Ba3ZnAl2O9 (P63/mmc), (10-10) surface
functional: ML-DFT-r2SCAN
adsorption energy of NH3 by r2SCAN: -1.3 eV

Fe3BO6 (R-3), vacancy-mediated O self-diffusion, ion charge: -2, path: the easiest
functional: ML-HSE06 on a learned potential's paths
migration barrier: 1.0 eV

junction between SrTiO3 and SrSnO3 grown on BaTiO3(001)
functional: an ML model of a dielectric-dependent hybrid + SOC
remark: this method failed a lab check
electron barrier from the first layer into the second: 0.1 eV

Zr (P63/mmc), dilute Mg impurity
functional: ML-DFT-r2SCAN
heat of solution from its element: 0.2 eV

hexagonal BN(0001)/RbN3(100) interface
functional: ML-r²SCAN+rVV10 with HSE06 band edges
valence offset (film less substrate): -0.6 eV

SrTi(BO3)2 (R-3), at 300 K
functional: ML-DFT-r2SCAN
isotopically pure lattice thermal conductivity: 5 W/(m K)

Ni2Tl2Ga (P-3m1)
functional: ML-DFT-r2SCAN
plasma frequency: 5.2 eV

Au4Pb3 (Cmcm)
functional: ML-DFT-r2SCAN
resistivity at 300 K: 38 μΩ cm

glassy Al0.65P0.29Si0.06O1.82
functional: ML-r²SCAN+rVV10
remark: a learned potential made the glass
density: 2.8 g/cm³

GaAl7As8 (F-43m)
functional: ML-r²SCAN+rVV10
mean lattice thermal conductivity with one isotope of each element at 300 K by the Boltzmann equation in r2SCAN: 59 W/(m K)

RaInTcMo3O9 (Pm)
functional: ML-DFT-HSE06
predicted band gap: 1.7 eV

PtAu2 (P-3m1), (0001) surface
functional: ML-DFT-r2SCAN
adsorption energy of H by r2SCAN: 0.1 eV

Ba2AgZnSn2 (P-6m2)
functional: ML-DFT-r2SCAN
shear modulus: 22 GPa

β-In0.5Ga1.5O3/β-Ga2O3 on β-In0.25Ga1.75O3(−201)
functional: an ML model of a dielectric-dependent hybrid + SOC
remark: this method failed a lab check
hole barrier from the first layer into the second: 0.2 eV

ZnNb3S6 (P6322)
functional: ML-DFT-r2SCAN
shear modulus: 47 GPa

Au(111) contact to BaO(100)
functional: ML-r²SCAN+rVV10 with HSE06 band edges
remark: this method failed a lab check
electron barrier: 2.3 eV